Machine-learning estimates, not calculations

ML-predicted r2SCAN+rVV10 gives cubic PrMg(100) deposited on cubic SmRh(100) a W_sep of 3.13 J m⁻². ML-predicted r2SCAN+rVV10 predicts that tetragonal MoSi2(001) deposited on cubic LiGa(111) has a W_sep of 1.76 J m⁻². ML-predicted r2SCAN+rVV10 predicts that Fm-3m Au(111) on R-3m B13C2(0001) has a W_sep of 2.64 J m⁻². ML-predicted r2SCAN+rVV10 gives rhombohedral BaGeF6(10-10) deposited on monoclinic InTaO4(010) a W_sep of 0.58 J m⁻². ML-predicted r2SCAN+rVV10 gives tetragonal CuAu(110) deposited on cubic TaC(100) a W_sep of 2.07 J m⁻². ML-predicted r2SCAN+rVV10 gives Pt3Sn(111) on CoSi(001) (FeSi structure) (remark: this method has passed no lab check, and failed one on pairs that react) a W_sep of 3.29 J m⁻². ML-predicted r2SCAN+rVV10 gives cubic FeCo(110) deposited on cubic Pd16S7(110) a W_sep of 3.04 J m⁻². ML-predicted r2SCAN+rVV10 gives TiSi2(010) [Cmcm] deposited on orthorhombic Ag3PSe4(110) (remark: this method failed a lab check: work of separation) a W_sep of 1.7 J m⁻². ML-predicted r2SCAN+rVV10 gives P-62m Pd2Si(10-10) on Fm-3m AcH2(111) a W_sep of 2.41 J m⁻². ML-predicted r2SCAN+rVV10 predicts that cubic Cs2GeF6(110) deposited on orthorhombic In4Te3(010) has a W_sep of 0.19 J m⁻². ML-predicted r2SCAN+rVV10 gives Pm-3m BaNbO3(100) on I4mm BaSrTi2O6(110) [perovskite (100)] (remark: this method failed a lab check: work of separation) a W_sep of 3.01 J m⁻². ML-predicted r2SCAN+rVV10 predicts that cubic Nb(110) deposited on rhombohedral TeO3(0001) (remark: this method failed a lab check: work of separation) has a W_sep of 6.75 J m⁻². ML-predicted r2SCAN+rVV10 gives hexagonal Co(0001) deposited on tetragonal CuGaS2(101) (remark: this method failed a lab check: work of separation) a W_sep of 1.91 J m⁻². ML-predicted r2SCAN+rVV10 gives tetragonal Mn2Au(001) deposited on cubic Rb2O(110) (remark: this method failed a lab check: work of separation) a W_sep of 1.21 J m⁻². ML-predicted r2SCAN+rVV10 predicts that hexagonal Ru(10-11) deposited on cubic SrPd2(110) has a W_sep of 3.12 J m⁻². ML-predicted r2SCAN+rVV10 gives tetragonal Ir3Si(101) deposited on cubic Ni(100) a W_sep of 4.61 J m⁻². ML-predicted r2SCAN+rVV10 gives orthorhombic Sr2Ge(100) deposited on monoclinic MgWO4(010) a W_sep of 0.89 J m⁻². ML-predicted r2SCAN+rVV10 predicts that Fm-3m ThO2(110) on P4/nmm NdOCl(001) has a W_sep of 0.51 J m⁻². ML-predicted r2SCAN+rVV10 predicts that Pnma Ir2Si(010) on Ia-3 Y2O3(110) (remark: this method failed a lab check: work of separation) has a W_sep of 1.34 J m⁻². ML-predicted r2SCAN+rVV10 predicts that tetragonal Ca4As2O(001) deposited on monoclinic ZnV2O6(001) has a W_sep of 1.39 J m⁻². ML-predicted r2SCAN+rVV10 predicts that Fm-3m KCl(100) on I4/mmm Sr3Ti2O7(001) has a W_sep of 0.36 J m⁻². ML-predicted r2SCAN+rVV10 predicts that the Sb(0001)–BaF2(111) interface (remark: this method failed a lab check: a work of adhesion's change between two substrates) has a W_sep of 0.23 J m⁻². ML-predicted r2SCAN+rVV10 predicts that the Al(001)–K-terminated KMgF3(001) interface (remark: this method failed a lab check: a work of adhesion's change between two substrates) has a W_sep of 0.25 J m⁻². ML-predicted r2SCAN+rVV10 gives orthorhombic Ti2Se(100) deposited on rhombohedral Mo3Te4(10-11) a W_sep of 1.78 J m⁻². ML-predicted r2SCAN+rVV10 predicts that tetragonal Sn(101) deposited on orthorhombic PdSi(011) has a W_sep of 1.55 J m⁻². ML-predicted r2SCAN+rVV10 gives cubic PtP2(110) deposited on monoclinic ZnV2O6(201) a W_sep of 0.8 J m⁻². ML-predicted r2SCAN+rVV10 gives orthorhombic Cu2HgSiS4(010) deposited on orthorhombic AlGaN2(010) [wurtzite (10-10)] a W_sep of 0.74 J m⁻². ML-predicted r2SCAN+rVV10 gives hexagonal AuSn(0001) deposited on orthorhombic TiB(001) a W_sep of 3.1 J m⁻². ML-predicted r2SCAN+rVV10 predicts that the Sr(001)–CaMoO4(001) interface (remark: this method failed a lab check: a work of adhesion's change between two substrates) has a W_sep of 1.05 J m⁻². ML-predicted r2SCAN+rVV10 gives tetragonal NbP(001) deposited on rhombohedral BaTiF6(01-12) (remark: this method failed a lab check: work of separation) a W_sep of 1.07 J m⁻². ML-predicted r2SCAN+rVV10 predicts that hexagonal Ti3AlC2(0001) deposited on cubic InP(111)B (remark: this method failed a lab check: work of separation) has a W_sep of 3.66 J m⁻². ML-predicted r2SCAN+rVV10 gives the Ca(111)–K-terminated KMgF3(001) interface (remark: this method failed a lab check: a work of adhesion's change between two substrates) a W_sep of 0.25 J m⁻².